ML estimates for real and hypothetical materials (not first-principles results)

We ran ML-r²SCAN + SOC on K6Cd6HgCl20 [C2/m] and found that its conduction-band spin-splitting coefficient α is 0.0000 eV Å.
We ran ML-r²SCAN shifted to the HSE06 gap on Ca3SrGeAs2N2 [P-1] and found that its Abbe number is 8.4.
We ran ML-r²SCAN+U on InPtFeO5 [P-1] and found that its magnetisation μ0M is 0.002 T.
When LaFeZnGe2 [I-4m2] is calculated with ML-DFT-r2SCAN, the interband ε2 at 3 eV is 14.7.
When Mg2Sc2C3 [C2/m] is calculated with ML-DFT-r2SCAN, the density of states at the Fermi level with spin-orbit coupling is 0.281 per eV per atom.
When Ta3MoO4 [P312] is calculated with ML-DFT-r2SCAN, the atomic volume is 12.2 Å3/atom.
When MgVGe [I4/mmm] is calculated with ML-DFT-r2SCAN, the interband ε2 at 1.5 eV is 17.0.
When CdAg2S2 [Pbam] is calculated with ML-DFT-r2SCAN, the energy offset between the first and second valence bands is 0.043 eV.